# Neural-network predictions for possibly hypothetical materials (not first-principles results)

[ML-r²SCAN] DyS2 (P2_1/c, no. 14): electronic permittivity = 9
[ML-r2SCAN+rVV10] Bi (R-3m), dilute Mg solute: heat of solution from its element = 0.4 eV